# ML estimates for real and hypothetical materials (not calculations)

1. amorphous (SnO₂)₀.₇₆₅(In₂O₃)₀.₁₅₄(Ga₂O₃)₀.₀₈: ML-r2SCAN+rVV10 (remark: a learned potential made the glass) density 6.54 g/cm³
2. amorphous FeNiHf (atomic ratio Fe:Ni:Hf = 40:34:26): ML-r²SCAN (remark: a learned potential made the glass) density 10.73 g/cm³
3. amorphous Y85Nb9La6 oxide: ML-r2SCAN+rVV10 (remark: a learned potential made the glass) density 5.21 g/cm³
4. amorphous CoYSiP (atomic ratio Co:Y:Si:P = 69:4:6:21): ML-r²SCAN (remark: a learned potential made the glass) density 7.52 g/cm³
5. amorphous GeTeSe (atomic ratio Ge:Te:Se = 30:8:62): ML-r2SCAN+rVV10 (remark: a learned potential made the glass) density 4.26 g/cm³
6. amorphous Sn64Zn16Sc11In9 oxide: ML-r2SCAN+rVV10 (remark: a learned potential made the glass) density 6.27 g/cm³
7. amorphous FeNiP (atomic ratio Fe:Ni:P = 37:31:32): ML-r²SCAN (remark: a learned potential made the glass) density 7.02 g/cm³
8. amorphous Si13.1B12.3Al12O62.6: ML-r2SCAN+rVV10 (remark: a learned potential made the glass) density 2.28 g/cm³
9. amorphous Al48La27Hf25 oxynitride with 46% N: ML-r2SCAN+rVV10 (remark: a learned potential made the glass) density 5.99 g/cm³
10. amorphous GaTeSe (atomic ratio Ga:Te:Se = 23:67:10): ML-r2SCAN+rVV10 (remark: a learned potential made the glass) density 5.39 g/cm³
11. amorphous Zn20.2Sn10.1Al9.2Ga2.5O58: ML-r2SCAN+rVV10 (remark: a learned potential made the glass) density 5.38 g/cm³
12. amorphous Al41Si38Ti14Ba7 oxide: ML-r2SCAN+rVV10 (remark: a learned potential made the glass) density 3.00 g/cm³
13. amorphous Al18.2Ti9.1Hf9.1O63.6: ML-r2SCAN+rVV10 (remark: a learned potential made the glass) density 5.29 g/cm³
14. amorphous Hf66Ti21W13 oxide: ML-r2SCAN+rVV10 (remark: a learned potential made the glass) density 7.84 g/cm³
15. amorphous Hf16.3Si8.8Zr5.4Al3.4O66.1: ML-r2SCAN+rVV10 (remark: a learned potential made the glass) density 6.37 g/cm³
16. amorphous AgGeTe (atomic ratio Ag:Ge:Te = 13:37:50): ML-r2SCAN+rVV10 (remark: a learned potential made the glass) density 5.98 g/cm³
17. amorphous Si14.6W14O71.3: ML-r2SCAN+rVV10 (remark: a learned potential made the glass) density 4.01 g/cm³
18. amorphous GaAsSe (atomic ratio Ga:As:Se = 13:32:55): ML-r2SCAN+rVV10 (remark: a learned potential made the glass) density 4.54 g/cm³
19. amorphous Sn26.5Ge5.7In1.3O66.4: ML-r2SCAN+rVV10 (remark: a learned potential made the glass) density 6.24 g/cm³
20. amorphous Sn23.7Zn9.5Hf3.3O63.5: ML-r2SCAN+rVV10 (remark: a learned potential made the glass) density 6.71 g/cm³
21. amorphous Si55Ge26P19 oxide: ML-r2SCAN+rVV10 (remark: a learned potential made the glass) density 2.69 g/cm³
22. amorphous SiSb (atomic ratio Si:Sb = 49:51): ML-r2SCAN+rVV10 (remark: a learned potential made the glass) density 4.65 g/cm³
23. amorphous Hf19.3Si8.3Al5.2Y1.7O65.5: ML-r2SCAN+rVV10 (remark: a learned potential made the glass) density 6.71 g/cm³
24. amorphous Ni85Ge15 oxide: ML-r2SCAN+rVV10 (remark: a learned potential made the glass) density 5.45 g/cm³
25. amorphous In17.4Sn14.5Ga5.2O62.9: ML-r2SCAN+rVV10 (remark: a learned potential made the glass) density 6.59 g/cm³
26. amorphous Zn40.8Sn6.1O53.1: ML-r2SCAN+rVV10 (remark: a learned potential made the glass) density 5.79 g/cm³
27. amorphous (TeO₂)₀.₆₃₆(SiO₂)₀.₂₁₅(TiO₂)₀.₁₂₃(Al₂O₃)₀.₀₂₆: ML-r2SCAN+rVV10 (remark: a learned potential made the glass) density 4.65 g/cm³
28. amorphous (TiO₂)₀.₄₇(HfO₂)₀.₃₄(MgO)₀.₁₉: ML-r2SCAN+rVV10 (remark: a learned potential made the glass) density 5.96 g/cm³
29. amorphous Hf15.6Zr14Al12.7O16.7N41: ML-r2SCAN+rVV10 (remark: a learned potential made the glass) density 6.85 g/cm³
30. amorphous Hf60Al40 oxide: ML-r2SCAN+rVV10 (remark: a learned potential made the glass) density 7.49 g/cm³
31. amorphous InGeTeS (atomic ratio In:Ge:Te:S = 14:7:18:61): ML-r2SCAN+rVV10 (remark: a learned potential made the glass) density 3.89 g/cm³
32. amorphous FeWNiB (atomic ratio Fe:W:Ni:B = 64:13:11:12): ML-r²SCAN (remark: a learned potential made the glass) density 9.72 g/cm³